Estimates, from a fitted model

For each compound: ML-estimated energy gap [eV]; ML-estimated average volume per atom [Å³]; ML-estimated formation enthalpy [eV/atom]
Mo0.26W0.74S2, 2.07 17.74 -0.92
Si0.75Ge0.25O2, 7.32 12.77 -2.86
H5PbTi0.04C1.96SBrN6, 2.85 13.01 0.00
AgNbNa2S4, 2.64 24.8 -1.00
SrZnGeS4, 3.44 23.6 -1.22
In1.25La0.75Ga3N5, 2.49 13.45 -0.65
SrLaSeO, 1.95 23.2 -2.82
H3CCl3O, 5.56 15.67 -0.60
HgHfCs3I5Cl4, 2.45 38.6 -1.57
SnZn2S4, 2.59 22.3 -0.79
Y1.9La0.1ZnS4, 2.79 23.7 -1.99
In0.69Ni0.31TaO4, 3.79 11.73 -2.58
Bi9Li3Cs4S17, 1.09 27.5 -0.73
CsCN, 6.29 28.3 -0.33
InLa4AsSe9, 1.57 26.8 -1.66
Ga6HgS10, 2.95 21.8 -0.86